Q: What does ML-r2SCAN give for the (111) surface of Zn2H3 (P42/mcm)?
A: The energy of adsorption of OH (r²SCAN meta-GGA) is 0.16 eV.

Q: What does an ML model of the study of adsorption in HSE06 (starting from r²SCAN's structures) give for RbH5P2O8(10-1) surface (C2/c, #15)?
A: The HSE06-calculated nitrogen adsorption energy ΔE_N is 3.00 eV.

Q: What does an ML model of the study of adsorption in HSE06+D4 (starting from r²SCAN's structures) give for Ge2Nb2N5(20-23) surface (P6_3/mmc, #194)?
A: The E_ads(H) from HSE06+D4 is -1.29 eV.

Task: estimate the ML-RPBE result for S4SrP4(001) surface (Cmce, #64).
Answer: RPBE adsorption energy of N 1.71 eV

Task: estimate the ML model of the study of adsorption in HSE06+D4 (starting from r²SCAN's structures) result for Cu4ScTe4(101) surface (I-42m, #121).
Answer: E_ads(H) from HSE06+D4 -0.02 eV

Q: What does ML-r2SCAN give for La2SiC(010) surface (Cmcm, #63)?
A: The Ead of N using r²SCAN is -1.60 eV.

Q: What does ML-RPBE give for RhVB2(100) surface (Pmma, #51)?
A: The RPBE adsorption energy of S is -2.11 eV.

Q: What does ML-r2SCAN give for Mn4Te5(110) surface (I4/m, #87)?
A: The energy of adsorption of CO (r²SCAN meta-GGA) is -0.53 eV.

Q: What does ML-RPBE give for Sn4Te5(0001) surface (R3, #146)?
A: The RPBE adsorption energy of H is 0.40 eV.

Q: What does ML-r2SCAN give for CsRbCa2AsPO8(100) surface (P2_1/m, #11)?
A: The Ead of Cl using r²SCAN is 0.13 eV.

Q: What does ML-r2SCAN give for Hf2ZnF3(001) surface (P-4m2, #115)?
A: The Ead of F using r²SCAN is -1.24 eV.

Q: What does an ML model of the study of adsorption in HSE06 (starting from r²SCAN's structures) give for the (100) surface of GeC (Pmma)?
A: The HSE06-calculated chlorine adsorption energy ΔE_Cl is -0.75 eV.

Q: What does ML-r2SCAN give for MnZn7Co54N16(010) surface (P1, #1)?
A: The Ead of H using r²SCAN is -0.58 eV.

Q: What does ML-r2SCAN give for Fe3Sb(110) surface (Fm-3m, #225)?
A: The Ead of F using r²SCAN is -1.04 eV.

Q: What does an ML model of the study of adsorption in HSE06+D4 (starting from r²SCAN's structures) give for MnAg5Pt6(001) surface (Immm, #71)?
A: The E_ads(H) from HSE06+D4 is -0.69 eV.

Task: estimate the ML-RPBE result for the (110) surface of TiVN2 (P4/mmm).
Answer: RPBE Ead(CO) -0.47 eV

Q: What does ML-RPBE give for the (110) surface of Zr3ZnN4 (Pm-3m)?
A: The RPBE adsorption energy of N is 0.52 eV.

Task: estimate the ML-r2SCAN result for the (010) surface of NiMoO4 (P2/c).
Answer: Ead of H using r²SCAN 0.02 eV

Q: What does ML-r2SCAN give for Hf5O8(31-1) surface (C2/m, #12)?
A: The energy of adsorption of NH3 (r²SCAN meta-GGA) is -1.29 eV.

Q: What does ML-r2SCAN give for the (031) surface of WPt2 (Immm)?
A: The energy of adsorption of CO (r²SCAN meta-GGA) is -1.88 eV.

Q: What does ML-RPBE give for the (10-11) surface of Nd4Ti3O12 (R-3)?
A: The RPBE adsorption energy of C is 4.40 eV.

Task: estimate the ML-r2SCAN result for Sc2TaRh(110) surface (Fm-3m, #225).
Answer: Ead of O using r²SCAN -3.35 eV

Q: What does ML-RPBE give for the (10-10) surface of Hf3WMn3Ni5 (P3m1)?
A: The RPBE adsorption energy of O is -2.49 eV.

Q: What does an ML model of the study of adsorption in HSE06+D4 (starting from r²SCAN+rVV10's structures) give for CsPrS2(0001) surface (P6_3/mmc, #194)?
A: The adsorption energy E_ads of CO calculated using HSE06 with the D4 dispersion correction is -0.35 eV.

Task: estimate the ML-RPBE result for La4TaTe2WO2(114) surface (I4/mmm, #139).
Answer: RPBE adsorption energy of O -2.39 eV

Q: What does ML-RPBE give for LaPdCu(151) surface (Cmcm, #63)?
A: The RPBE adsorption energy of H is -0.36 eV.

Task: estimate the ML-RPBE result for GaIn3O8(001) surface (Immm, #71).
Answer: RPBE adsorption energy of O 2.87 eV

Q: What does ML-RPBE give for Sr3Sn5(111) surface (Cmcm, #63)?
A: The RPBE Ead(CO) is -0.33 eV.

Q: What does ML-RPBE give for Ga4Ag8Pt3(211) surface (P-4m2, #115)?
A: The RPBE adsorption energy of O is 0.84 eV.

Q: What does an ML model of the study of adsorption in HSE06 (starting from r²SCAN's structures) give for the (100) surface of Sc4Si3 (I-43d)?
A: The energy of adsorption of CO from the Heyd–Scuseria–Ernzerhof (HSE06) functional is -2.15 eV.

Q: What does ML-RPBE give for YRhPb(30-32) surface (P-62m, #189)?
A: The RPBE Ead(CO) is -1.64 eV.

Q: What does ML-r2SCAN give for Ti2Au6Al(100) surface (P4_2/mnm, #136)?
A: The Ead of H using r²SCAN is -0.23 eV.